Estimates for ideal, clean interfaces

With surrogate r2SCAN+rVV10, we obtain for Be(0001) on Nb2O5(111) (B-type pentoxide structure) (remark: this method failed a lab check: a work of adhesion's change between two substrates) a work of separation of 1.34 J/m².

With surrogate r2SCAN+rVV10, we obtain for Im-3m Fe(100) on R-3c ScBO3(10-11) (remark: this method failed a lab check: work of separation) a work of separation of 0.67 J/m².

With surrogate r2SCAN+rVV10, we obtain for Nb5Se4(110) on an YZn(110) substrate a work of separation of 1.82 J/m².

Calculations on P-3m1 Ag2F(01-11) on C2/c Nb2O5(001) with surrogate r2SCAN+rVV10 (remark: this method failed a lab check: work of separation) yield a work of separation of 1.26 J/m².

With surrogate r2SCAN+rVV10, we obtain for Be(0001) on a Ba2PdF6(100) substrate (remark: this method failed a lab check: work of separation) a work of separation of 1.24 J/m².

Calculations on R-3c Ti2O3(11-20) on Fm-3m NdTe(100) with surrogate r2SCAN+rVV10 yield a work of separation of 1.31 J/m².

Calculations on hexagonal GaN(0001)A on a Si(111) substrate with surrogate r2SCAN+rVV10 yield a work of separation of 3.09 J/m².

With surrogate r2SCAN+rVV10, we obtain for the rock salt-structured ZrC(001)/Pd(001) interface (remark: this method has passed no lab check, and failed one on pairs that react) a work of separation of 3.25 J/m².

With surrogate r2SCAN+rVV10, we obtain for NbSb2(10-1) on a Mg(0001) substrate a work of separation of 1.12 J/m².

With surrogate r2SCAN+rVV10, we obtain for LaMg2(111) on a PtSi(100) substrate a work of separation of 3.17 J/m².

Calculations on Y2MoO6(100) on a SrWO4(001) substrate with surrogate r2SCAN+rVV10 yield a work of separation of 1.17 J/m².

Calculations on KNdTe2(10-14) on a Ba2ZnAs2(010) substrate with surrogate r2SCAN+rVV10 yield a work of separation of 0.64 J/m².